GaN covered by a-Ta2Zr2O9 was studied in ML-r2SCAN with hybrid band edges (remark: a learned potential made the glass; this method failed a lab check), where its electron barrier height equals 1.32 eV. trigonal Bi2Ge2Se5 (P-3m1) was studied in ML-HSEsol, where its heat of formation equals -0.30 eV atom⁻¹. Within ML-r2SCAN, trigonal calcium magnesium oxide (P3_121) is found to have an electron band mass of 0.45 mₑ. Within ML-r2SCAN, monoclinic EuNb3O9 (P2_1/m) is found to have an average lattice thermal conductivity κL at 300 K without isotope scattering (Boltzmann transport equation, r2SCAN) of 3.6 W m⁻¹ K⁻¹. Within ML-r2SCAN+rVV10, cubic Zr3Zn (Pm-3m) is found to have a B0 of 103 GPa. A Sb atom occupying a Sn lattice site in rhombohedral zinc hexafluorostannate (R-3) (in the growth that favours it most) was studied in ML-r2SCAN with HSE06 band edges (remark: further charges may be stable), where its defect formation energy with EF halfway between the VBM and CBM equals -1.06 eV. Within ML-PBEsol+SOC, Ca9ThCu3Sn2 (P63/mcm) is found to have an electrical resistivity at 300 K of 97 μΩ-cm. trigonal AgScGeSe4 (P-31m) was studied in ML-r2SCAN and r2SCAN+rVV10, where its high-frequency dielectric constant equals 9.4. Within ML-r2SCAN+rVV10 with HSE06 band edges, Fm-3m TiN(100) on Fm-3m Na2O(111) (remark: this method failed a lab check) is found to have an n-type barrier height of 1.21 eV. Within ML-r2SCAN+rVV10 with HSE06 band edges, MoO2(101) (P4_2/mnm) on ZnS(111)A (F-43m) (remark: this method failed a lab check) is found to have an n-type barrier height of 1.29 eV. Within ML-HSE06, Ge2MoO7 (P21/m) is found to have an estimated Eg of 3.40 eV. Within ML-HSE06, tetragonal LiMg6InTe8 (P4/nnc) is found to have an estimated Eg of 1.44 eV.